Estimates from a network trained on simulations for real and hypothetical materials (not simulated directly):

- glassy Ge0.16As0.2S0.64: ML-r²SCAN (remark: a learned potential made the glass) static dielectric constant 6.89
- Ca3Sc15Ga4Pt8 (P4/mmm): ML-r²SCAN plasma frequency 2.13 eV